Surrogate-model predictions

Compound; Method; Remark; Ideal work of separation [J m⁻²]
cubic CuAu3(110) deposited on monoclinic Co2Al9(101); estimated r2SCAN+rVV10; -; 3.05
tetragonal Pt3Ge(211) deposited on cubic MgAu(110); estimated r2SCAN+rVV10; -; 2.71
orthorhombic ScGe2(021) deposited on orthorhombic OsSb2(010); estimated r2SCAN+rVV10; this method failed a lab check: work of separation; 1.63
orthorhombic HfGe2(010) deposited on cubic TbAs(100); estimated r2SCAN+rVV10; -; 1.54
cubic PaIr3(100) deposited on cubic YP(100); estimated r2SCAN+rVV10; -; 3.88
cubic NaBr(100) deposited on rhombohedral TeO3(10-11); estimated r2SCAN+rVV10; -; 0.54
cubic LiAlGe(110) deposited on tetragonal Cu2CdGeTe4(110); estimated r2SCAN+rVV10; -; 0.91
cubic Cu(111) deposited on trigonal AlPO4(0001); estimated r2SCAN+rVV10; this method failed a lab check: work of separation; 1.08
rhombohedral Bi(0001) deposited on cubic RbF(100); estimated r2SCAN+rVV10; this method failed a lab check: work of separation; 0.19
tetragonal ZrO2(001) deposited on cubic LiH(100); estimated r2SCAN+rVV10; -; 0.64
cubic Nb(110) deposited on cubic TiN(100); estimated r2SCAN+rVV10; -; 2.74
I4/mmm VNi3(001) on I-42d CdSiAs2(110); estimated r2SCAN+rVV10; this method failed a lab check: work of separation; 2.88